{"formula": "AgAu5Sn2", "sg": "Pbam", "xc": "ML-r2SCAN meta-GGA", "ε_2 at 1.5 eV excluding the intraband (Drude) term": 22.7}
{"formula": "Mo2SbS2", "sg": "C2/m", "xc": "ML-r2SCAN meta-GGA", "ε_2 at 1.5 eV excluding the intraband (Drude) term": 11.7}